Output of a DFT surrogate for real and hypothetical materials.

[ML-r²SCAN+rVV10 with HSE06 band edges] tetragonal RbAgO(110) on top of trigonal silica(101̄0): valence band offset (RbAgO relative to SiO₂) = 3.01 eV
[ML-r²SCAN+rVV10 with HSE06 band edges] cubic potassium magnesium fluoride (110) on top of bixbyite lutetium oxide (110): valence band offset (KMgF₃ relative to Lu₂O₃) = -3.72 eV
[ML-r²SCAN+rVV10 with HSE06 band edges] orthorhombic Ag₂GeS₃(010) on top of silica(100) (I4̄2d): valence band offset (Ag₂GeS₃ relative to SiO₂) = 3.80 eV
[ML-r²SCAN+rVV10 with HSE06 band edges] monoclinic copper germanium sulfide (010) on top of cubic aluminum arsenide (111)A: valence band offset (Cu₂GeS₃ relative to AlAs) = 0.34 eV
[ML-r²SCAN+rVV10 with HSE06 band edges] tetragonal InGaSb₂(100) [zincblende (110)] on top of Fe₂AsP(112) (P4̄m2) [zincblende (110)]: valence band offset (InGaSb₂ relative to Fe₂AsP) = 0.41 eV
[ML-r²SCAN+rVV10 with HSE06 band edges] Pmc21 InGaN2(010) [wurtzite (10-10)] on P2/c GdTaO4(001) (remark: 4f levels left out): valence band offset (InGaN₂ relative to GdTaO₄) = 2.25 eV
[ML-r²SCAN+rVV10 with HSE06 band edges] trigonal BaMg₂P₂(0001) on top of B1 magnesium oxide (100): valence band offset (BaMg₂P₂ relative to MgO) = 2.76 eV
[ML-r²SCAN+rVV10 with HSE06 band edges] enargite-type copper selenophosphate (010) on top of orthorhombic AlO₂H(100): valence band offset (Cu₃PSe₄ relative to AlO₂H) = 2.70 eV
[ML-r²SCAN+rVV10 with HSE06 band edges] tetragonal tin dioxide (100) on top of cubic barium selenide (100), fit 2: valence band offset (SnO₂ relative to BaSe) = -2.35 eV
[ML-r²SCAN+rVV10 with HSE06 band edges] cubic sodium chloride (100) on top of rhombohedral CaSnF₆(112̄0), fit 2: valence band offset (NaCl relative to CaSnF₆) = 3.49 eV
[ML-r²SCAN+rVV10 with HSE06 band edges] cubic ScPtSb(110) on top of trigonal CaMg₂Bi₂(101̄1): valence band offset (ScPtSb relative to CaMg₂Bi₂) = 0.16 eV
[ML-r²SCAN+rVV10 with HSE06 band edges] rhombohedral Sb₂TeSe₂(0001) on top of orthorhombic ruthenium diantimonide (010): valence band offset (Sb₂TeSe₂ relative to RuSb₂) = 0.11 eV
[ML-r²SCAN+rVV10 with HSE06 band edges] Pnma Bi2S3(100) on P21/c Ca3WO6(010): valence band offset (Bi₂S₃ relative to Ca₃WO₆) = 1.56 eV
[ML-r²SCAN+rVV10 with HSE06 band edges] rhombohedral barium hexafluorotitanate (112̄0) on top of cubic germanium(100): valence band offset (BaTiF₆ relative to Ge) = -6.21 eV
[ML-r²SCAN+rVV10 with HSE06 band edges] F-43m CdSe(111)A on Cmcm InVO4(011): valence band offset (CdSe relative to InVO₄) = 2.51 eV
[ML-r²SCAN+rVV10 with HSE06 band edges] trigonal gallium phosphate (0001) on top of tetragonal cadmium diarsenide (100), fit 2: valence band offset (GaPO₄ relative to CdAs₂) = -3.54 eV